Estimates from a network trained on simulations:

ML-r2SCAN+rVV10 with HSE06 band edges gives monolayer MoTe2 on Pt(110) (remark: this method failed a lab check) an n-type barrier height of 0.81 eV.
ML-r2SCAN+rVV10 with HSE06 band edges gives the Ni(100)/1L-ZrSe2 junction (remark: this method failed a lab check) an n-type barrier height of 0.32 eV.